Estimates, from a fitted model

For each compound: ML-estimated C_44 [GPa]; ML-estimated thermal conductivity κ [W/(cm K)]
Co2Si2TeC: 72 0.096
KF3: 4.78 0.0135
Sr0.0036Ca0.1164Mn2.43Al1.98Fe0.47Si3O12: 96 0.0428
F3SrTl: 15.8 0.0108
CaSn4Pd: 19.7 0.158
Si29Ru71: 112 0.123
HoCo2B2N: 84 0.212
TlCdH3: 10.1 0.0234
Ca2.99Mg0.01Fe1.9Al0.1Si3O12: 82 0.072
Si23Pt54Mn23 (#225): 83 0.113
HClO3: 6.1 0.0163
Li4HoPS6: 25.7 0.0127
SrSiCl6: 9.2 0.0093
Fe0.48Mn0.52O2.33: 39.5 0.0444
YNi2B2Ge: 73 0.207
Mn2Hg: 63 0.155